| Crystal | Space group | Theory | Result |
|---|---|---|---|
| beryllium telluride (001) covered by ZrIr3 | - | ML-r²SCAN | interface energy 0.87 J/m² |
| Zr2Co2GaSb | I-42d, No. 122 | ML-r²SCAN | shear modulus 79 GPa |